Estimates from a network trained on simulations for materials that may not exist (not simulated directly)

Calculations on CaRhAu2B [P4/mmm, no. 123] with ML-r2SCAN yield an estimated band gap of 0.0 eV.